At the ML-DFT (r2SCAN) level, Co3RhSi8 (Pm-3m) (remark: without LO-TO splitting) shows a top optical phonon of 393 cm-1.
At the ML-DFT (r2SCAN) level, SrCu3O4 (Cmmm) (remark: without LO-TO splitting) shows a top optical phonon of 615 cm-1.